Values estimated by a neural network.

formula, symmetry, functional, r2SCAN-calculated gap in the absence of spin-orbit effects [eV]
Ac2La2Si2Sn2Se7S7, "P-1, no. 2", ML-r2SCAN, 1.92
Cs2CaSiSe4, "I-42m, no. 121", ML-r2SCAN, 3.06
MnOsO4N3H6, Pmma, ML-r2SCAN, 1.21
Na2Li8O5, "P2/m, no. 10", ML-r2SCAN, 4.42
K3BiZn2O6, "C2/m, no. 12", ML-r2SCAN, 1.86
Cs2As3, "Fmmm, no. 69", ML-r2SCAN, 0.69
KLiSeF6, P312, ML-r2SCAN, 4.86
RaSb2N4, Fd-3m, ML-r2SCAN, 1.26
TlPoBr, P21/c, ML-r2SCAN, 1.26
Eu3O4Br, "Cmcm, no. 63", ML-r2SCAN, 0.51
SbOF3, "P42/mnm, no. 136", ML-r2SCAN, 2.89
AgMg2BS4, R3m, ML-r2SCAN, 2.11
Na3AsOS3, "Cmc21, no. 36", ML-r2SCAN, 2.75
C16H16ClVO3, "P21, no. 4", ML-r2SCAN, 2.57
SrAcBS4, "P21/m, no. 11", ML-r2SCAN, 2.67
Ba12BiV7O30(O2), "Cm, no. 8", ML-r2SCAN, 2.91